Estimated by a model fitted to DFT

surrogate HSE06 gives an In_B substitution next to a Sc atom occupying a B site in h-BN (space group P63/mmc) a binding energy, neutral complex from neutral partners of 0.22 eV. estimated r2SCAN predicts that mobile interstitial He in fcc Au has an activation energy for migration of 0.17 eV. estimated HSE06 gives Al on C's site next to interstitial Cr in C (space group Fd-3m) (remark: shallow levels aren't counted) a 0/-1 ionization level above the VBM of 4.77 eV. ML-HSE gives a complex of Br incorporated on the C sublattice and vanadium incorporated on the Si sublattice in 4H-SiC (space group P6₃mc, #186) an association energy (neutral defects, positive = bound) of 2.24 eV. ML-predicted HSE06 predicts that a nearest-neighbor pair of F in place of one O atom and Be substituting for In in bixbyite In2O3 has a binding energy of the pair in charge state 0 of 0.9 eV. ML-estimated HSE06 predicts that the K interstitial, q = +1 in InP (space group F-43m) (zinc-blende) has a migration barrier of 1.19 eV. ML-HSE06 gives Be on Ga's site next to interstitial vanadium (V, which isn't a vacancy) in zinc-blende GaP (space group F-43m) a complex binding energy for Fermi level in the middle of the gap (positive = bound) of 0.76 eV. ML-HSE06 predicts that a single C atom replacing S with the Al-on-Mo substitution as its nearest neighbour in bulk 2H-MoS2 (remark: shallow levels aren't counted) has a transition level for -2/-3 relative to the VBM of 1.26 eV.